Q: What does ML-r²SCAN with HSE06 band edges give for Ti on Sn's site in BaCu2SnS4 (P3121) (remark: further charges may be stable)?
A: The (0/-) acceptor level above the valence band is 1.37 eV.

Task: estimate the ML-r²SCAN with HSE06 band edges result for a substitutional Li impurity at the Mg site (Li$_\text{Mg}$) in MgCN$_{2}$ (R$\bar{3}$m) (remark: further charges may be stable).
Answer: (0/-) acceptor level above the valence band 0.82 eV

Q: What does ML-HSE06 give for a substitutional N impurity at the O site (N$_\text{O}$) in PmP$_{2}$O$_{6}$Br (P$\bar{3}$) (remark: further charges may be stable; 4f levels left out)?
A: The (0/-) acceptor level above the valence band is 1.56 eV.

Task: estimate the ML-PBE0 result for a substitutional In impurity at the Be site (In$_\text{Be}$) in Au$_{2}$Al$_{2}$BeO$_{5}$ (P2$_{1}$) (remark: further charges may be stable).
Answer: (0/-) acceptor level above the valence band 1.88 eV

Q: What does ML-HSE06 give for a substitutional N impurity at the Te site (N$_\text{Te}$) in AlInAg$_{2}$Te$_{4}$ (I$\bar{4}$2m) (remark: further charges may be stable)?
A: The (0/-) acceptor level above the valence band is 0.03 eV.

Task: estimate the ML-r²SCAN+rVV10 with HSE06 band edges result for a substitutional Zn impurity at the Sn site (Zn$_\text{Sn}$) in SnCa$_{2}$Ba$_{2}$S$_{5}$ (P$\bar{1}$) (remark: further charges may be stable).
Answer: (0/-) acceptor level above the valence band 2.04 eV

Task: estimate the ML-HSE06 result for a substitutional As impurity at the Se site (As$_\text{Se}$) in Zr$_{2}$SeS$_{3}$ (C2/m) (remark: further charges may be stable).
Answer: (0/-) acceptor level above the valence band 0.54 eV

Task: estimate the ML-DD-RSH-CAM result for Ru on Dy's site in Sr2DyNbO6 (P21/c) (remark: further charges may be stable; 4f levels left out).
Answer: (0/-) acceptor level above the valence band 4.78 eV

Task: estimate the ML-DD-RSH-CAM result for a missing N atom (v$_\text{N}$) in Al$_{3}$InN$_{4}$ (P$\bar{4}$3m) (remark: further charges may be stable).
Answer: (0/-) acceptor level above the valence band 4.42 eV

Q: What does ML-DD-RSH-CAM give for N on the Se site (N$_\text{Se}$) in Zr$_{2}$N$_{2}$Se (P6$_{3}$/mmc) (remark: further charges may be stable)?
A: The (0/-) acceptor level above the valence band is 0.02 eV.

Task: estimate the ML-r²SCAN+rVV10 with HSE06 band edges result for a missing P atom (v$_\text{P}$) in Mg$_{4}$NaP$_{3}$ (R$\bar{3}$m) (remark: further charges may be stable).
Answer: (0/-) acceptor level above the valence band 2.00 eV

Q: What does ML-HSE06 give for N on O's site in CsKMo3O10 (P-1) (remark: further charges may be stable)?
A: The (0/-) acceptor level above the valence band is 2.36 eV.

Task: estimate the ML-DD-RSH-CAM result for Sr on the S site (Sr$_\text{S}$) in Sr$_{2}$P$_{2}$S$_{6}$ (P2$_{1}$/c) (remark: further charges may be stable).
Answer: (0/-) acceptor level above the valence band 3.75 eV

Q: What does ML-HSE06 give for a substitutional N impurity at the O site (N$_\text{O}$) in LaSbO$_{4}$ (P2$_{1}$/c) (remark: further charges may be stable)?
A: The (0/-) acceptor level above the valence band is 2.04 eV.

Task: estimate the ML-HSE06 result for Se on the Si site (Se$_\text{Si}$) in ZnAg$_{2}$SiSe$_{4}$ (I$\bar{4}$) (remark: further charges may be stable).
Answer: (0/-) acceptor level above the valence band 1.46 eV

Task: estimate the ML-HSE06 result for a substitutional O impurity at the Se site (O$_\text{Se}$) in Nb$_{2}$Se$_{9}$ (P$\bar{1}$) (remark: further charges may be stable).
Answer: (0/-) acceptor level above the valence band 0.89 eV

Task: estimate the ML-r²SCAN+rVV10 with HSE06 band edges result for S on the Sb site (S$_\text{Sb}$) in Sb$_{2}$Te$_{2}$S (R$\bar{3}$m) (remark: further charges may be stable).
Answer: (0/-) acceptor level above the valence band 0.02 eV

Task: estimate the ML-HSE06 result for interstitial H in Li2O2 (P63/mmc) (remark: further charges may be stable).
Answer: (0/-) acceptor level above the valence band 1.19 eV

Task: estimate the ML-DD-RSH-CAM result for N on S's site in Ag3NbSe2S2 (Cmm2) (remark: further charges may be stable).
Answer: (0/-) acceptor level above the valence band 1.05 eV

Task: estimate the ML-r²SCAN with HSE06 band edges result for an O interstitial (O$_\text{i}$) in PrCsP$_{4}$O$_{12}$ (P1) (remark: further charges may be stable; 4f levels left out).
Answer: (0/-) acceptor level above the valence band 2.76 eV

Task: estimate the ML-HSE06 result for a substitutional Co impurity at the Cu site (Co$_\text{Cu}$) in Al$_{2}$Cu$_{2}$TeS$_{3}$ (C2) (remark: further charges may be stable).
Answer: (0/-) acceptor level above the valence band 2.48 eV

Q: What does ML-HSE06 give for a missing C atom (v$_\text{C}$) in CdC$_{4}$N$_{2}$H$_{4}$I$_{2}$ (C2/m) (remark: further charges may be stable)?
A: The (0/-) acceptor level above the valence band is 2.19 eV.

Q: What does ML-r²SCAN with HSE06 band edges give for a missing P atom (v$_\text{P}$) in Cu$_{3}$Ac$_{3}$P$_{4}$ (R$\bar{3}$m) (remark: further charges may be stable)?
A: The (0/-) acceptor level above the valence band is 0.45 eV.

Task: estimate the ML-r²SCAN with HSE06 band edges result for a substitutional As impurity at the Se site (As$_\text{Se}$) in Zn$_{4}$CdSe$_{5}$ (R3m) (remark: further charges may be stable).
Answer: (0/-) acceptor level above the valence band 0.55 eV